Estimates for ideal, clean interfaces

Calculations on the Mo2B(101) (I4/mcm)/SiC(110) (F-43m) interface with surrogate r2SCAN+rVV10 (remark: this method failed a lab check: work of separation) yield a work of separation of 4.25 J/m². Calculations on the SrTl(111) (Pm-3m)/GaAsO4(0001) (P3121) interface with surrogate r2SCAN+rVV10 (remark: this method failed a lab check: work of separation) yield a work of separation of 2.49 J/m². Calculations on the VSi-terminated V3Si(001)–V(110) interface with surrogate r2SCAN+rVV10 (remark: this method has passed no lab check, and failed one on pairs that react) yield a work of separation of 5.18 J/m². With surrogate r2SCAN+rVV10, we obtain for the YSi2(10-10) (P6/mmm)/BaWO4(001) (I41/a) interface (remark: this method failed a lab check: work of separation) a work of separation of 0.53 J/m².